This document contains no calculations or measurements, only machine-learned estimates of what each named method would give. Some random noise has been added.

At the estimated r2SCAN level, the work of separation after relaxation for ZrO2-ended BaZrO3(001) (cubic perovskite structure) covered first with 12.3 atoms of O per square nanometre and then with Os(0001) (remark: not checked against measurements) is about 0.19 J/m².
For C-ended tungsten carbide-type WC(0001) covered first with 7.8 atoms/nm² of H and then with Cu(001) (remark: this method has passed no lab check, and failed one on pairs that react), the estimated r2SCAN+rVV10 film-substrate work of separation (including relaxation, with the impurity remaining on the surface where it is more stable) is about 2.2 J/m2.
Estimated r2SCAN predicts the dopant segregation energy (positive if the dopant prefers the semiconductor interior to every interface site) for an interstitial Ni atom at the interface between Nb and Ge(001) (remark: an idealized interface) to be -1.46 eV.
The binding energy (cost of moving the two defects far apart, all species neutral) obtained with estimated HSE06 for the nearest-neighbour pair of one Ti atom in place of a host Al atom and interstitial Ru in AlN (P63mc) is about 0.82 eV.
